Compound  Space group  Theory  Hole effective mass [m_e]
C4H12AgNSe5  Cc  ML-r2SCAN+rVV10  2.5